A fitted model's guesses (not calculations):

Compound, Space group, System, Theory, Remark, Transition level above valence band (0/-1) [eV]
CuZn2GaSe4, I-42m, Li on Zn's site, ML-r²SCAN with HSE06 band edges, further charges may be stable, 0.1
baghdadite (Ca3ZrSi2O9), -, Zn_{Ca}, ML-HSE06, further charges may be stable, 5.4
BeTe (beryllium telluride), P63mc, N_{Te}, ML-DD-RSH-CAM, further charges may be stable, 0.1
Ge4Se9, Pca21, F_{Se}, ML-DD-RSH-CAM, further charges may be stable, 1.6
Pd3Se2S8, P-3m1, Va_{Pd}, ML-r²SCAN+rVV10 with HSE06 band edges, further charges may be stable, 0.9
RhSbP, P21/c, Se on P's site, ML-HSE06, further charges may be stable, 0.7
BiAs (bismuth arsenide), P63mc, Ge_{As}, ML-r²SCAN with HSE06 band edges, further charges may be stable, 0.0
BeSiN2, Pna21, P_{Si}, ML-r²SCAN with HSE06 band edges, further charges may be stable, 5.5